Estimated by a model fitted to DFT

With surrogate r²SCAN+rVV10, we obtain for P63/mmc Ru(0001) on R-3m KNdTe2(0001) (remark: this method failed a lab check: work of separation) a work of separation of 0.5 J/m2.
With surrogate r²SCAN+rVV10, we obtain for Cr₅B₃(101) (I4/mcm) on Li(111) (Im3̄m) a work of separation of 2.7 J/m2.
Calculations on In(101)/rutile-structured SnO₂(100) with surrogate r²SCAN+rVV10 (remark: this method failed a lab check: a work of adhesion's change between two substrates) yield a work of separation of 1 J/m2.
Calculations on Al(111)/FeB-structured TiSi(110) with surrogate r²SCAN+rVV10 (remark: this method has passed no lab check, and failed one on pairs that react) yield a work of separation of 2.1 J/m2.
With surrogate r²SCAN+rVV10, we obtain for LaSn₃(111) (Pm3̄m) on Ti₃Al(0001) (P6₃/mmc) a work of separation of 2.7 J/m2.
With surrogate r²SCAN+rVV10, we obtain for ZrCoBi(100) (F4̄3m) on MgO(100) (Fm3̄m) a work of separation of 1 J/m2.
With surrogate r²SCAN+rVV10, we obtain for Ni(111) (Fm3̄m) on Ti₃Al(0001) (P6₃/mmc) a work of separation of 5 J/m2.
Calculations on Sb(011̄5) (R3̄m) on Fe(100) (Im3̄m) with surrogate r²SCAN+rVV10 yield a work of separation of 2.6 J/m2.